Compound; Symmetry; Functional; Largest spin magnetic moment in an atom-centered sphere [μB]
VWMg₂O₆; R3, #146; ML-r²SCAN+U; 1.72